Zn6Si5O16 (space group I-43m) | ML-DFT-HSE06 | predicted E_gap: 5.2 eV
BeCs₃F₅ (space group I4/mcm, No. 140) | ML-DFT-HSE06 | predicted E_gap: 8.0 eV
AgCa₃ClF₃H (space group Imm2, No. 44) | ML-G0W0 with spin-orbit coupling | predicted E_gap: 2.2 eV
Ba₄O₁₂PoPuU₂ (space group P-1, No. 2) | ML-DFT-HSE06 | predicted E_gap: 1.4 eV
Ba3YHg2O9 (space group P-3m1) | ML-DFT-HSE06 | predicted E_gap: 0.0 eV
Rb2ZnSnCl6 (space group P1) | ML-DFT-HSE06 | predicted E_gap: 4.1 eV
CaO₇Ti₂Zn₂ (space group Imm2, No. 44) | ML-GW (G0W0 from r2SCAN) | predicted E_gap: 4.5 eV
F₇GeLi₃ (space group Cm, No. 8) | ML-DFT-HSE06 | predicted E_gap: 8.3 eV
CaLa₆O₁₂Si (space group I23, No. 197) | ML-DFT-HSE06 | predicted E_gap: 5.0 eV
AuPaCl6 (space group P-1) | ML-HSE06+D3 | predicted E_gap: 3.1 eV
BiCs₂HfO₆Pb (space group P-1, No. 2) | ML-DFT-HSE06 | predicted E_gap: 1.8 eV
InK₂O₄Tl (space group I-4, No. 82) | ML-DFT-HSE06 | predicted E_gap: 2.4 eV